compound, space group, functional, theoretical density [g/cm³]
trigonal Zr3Ag2B4, "P-3m1, No. 164", ML-DFT-r2SCAN, 7.3
monoclinic Pt2F3Sb, "P21, No. 4", ML-DFT-r2SCAN, 9